Properties predicted by machine learning for materials that may not exist (not first-principles results)

formula	space group	theory	66 component of the elastic stiffness tensor in Voigt notation [GPa]
Pt4ErSn2Ga	I4/mmm	ML-r²SCAN	58.7
Y2GaAu intermetallic	#38	ML-r²SCAN	68.3